Surrogate-model predictions

When P4/nmm LaCuOSe(102) on Fm-3m KH(100) is calculated with estimated r2SCAN+rVV10, the work of separation (WoS) is 0.55 J/m².
We ran estimated r2SCAN+rVV10 on W(100) (Im3̄m) on a V₈N(100) (P4₂/mnm) substrate and found that its work of separation (WoS) is 6.29 J/m².
We ran estimated r2SCAN+rVV10 on LaRh₂(110) (Fd3̄m) on a TiGa₃(001) (I4/mmm) substrate and found that its work of separation (WoS) is 3.38 J/m².
When Bi₂O₂Te(103) (I4/mmm) on a CaBr₂(010) (Pnnm) substrate is calculated with estimated r2SCAN+rVV10, the work of separation (WoS) is 0.35 J/m².